amorphous Ti61B29W10 by ML-r2SCAN (remark: a learned potential made the glass) => density 6.2 g/cm³
glassy Hf$_{0.59}$Si$_{0.41}$O$_{1.106}$N$_{0.596}$ by ML-r2SCAN+rVV10 (remark: a learned potential made the glass) => density 7.1 g/cm³
glassy In$_{3}$S$_{97}$ by ML-r2SCAN+rVV10 (remark: a learned potential made the glass) => density 2.2 g/cm³
glassy As$_{67}$Ge$_{22}$Se$_{11}$ by ML-r2SCAN+rVV10 (remark: a learned potential made the glass) => density 4.8 g/cm³
glassy 98HfO$_{2}$–2Al$_{2}$O$_{3}$ (mol%) by ML-r2SCAN+rVV10 (remark: a learned potential made the glass) => density 9.3 g/cm³
glassy 20.5In$_{2}$O$_{3}$–41SiO$_{2}$–25.3ZnO–13.3TeO$_{2}$ (mol%) by ML-r2SCAN+rVV10 (remark: a learned potential made the glass) => density 4.9 g/cm³
glassy As$_{30}$Te$_{53}$Se$_{17}$ by ML-r2SCAN+rVV10 (remark: a learned potential made the glass) => density 5.3 g/cm³
glassy 56SrO–14.3Sc$_{2}$O$_{3}$–20.6BaO–9.1ZrO$_{2}$ (mol%) by ML-r2SCAN+rVV10 (remark: a learned potential made the glass) => density 4.6 g/cm³
glassy Al$_{0.46}$Y$_{0.19}$La$_{0.2}$B$_{0.15}$O$_{0.734}$N$_{0.51}$ by ML-r2SCAN+rVV10 (remark: a learned potential made the glass) => density 4.3 g/cm³
glassy Al$_{0.59}$Si$_{0.41}$O$_{0.618}$N$_{0.725}$ by ML-r2SCAN+rVV10 (remark: a learned potential made the glass) => density 3.0 g/cm³
glassy 36.5Al$_{2}$O$_{3}$–25.2In$_{2}$O$_{3}$–26.1SnO$_{2}$–12.2Ga$_{2}$O$_{3}$ (mol%) by ML-r2SCAN+rVV10 (remark: a learned potential made the glass) => density 5.2 g/cm³
glassy 70HfO$_{2}$–25Al$_{2}$O$_{3}$–5TiO$_{2}$ (mol%) by ML-r2SCAN+rVV10 (remark: a learned potential made the glass) => density 7.2 g/cm³